Learned estimates of DFT results for known or invented materials (not simulated directly)

With ML-r2SCAN, we obtain for Ti2SnSe3O3 (C2) (temperature: 300) an isotropic average of the lattice thermal conductivity tensor at room temperature without isotopic disorder (phonon Boltzmann equation, r2SCAN meta-GGA) of 4.6 W m⁻¹ K⁻¹.
With ML-r2SCAN, we obtain for Sn3KAs3 (Pbam, No. 55) an isotropic average of the lattice thermal conductivity tensor at room temperature without isotopic disorder (phonon Boltzmann equation, r2SCAN meta-GGA) of 1.50 W m⁻¹ K⁻¹.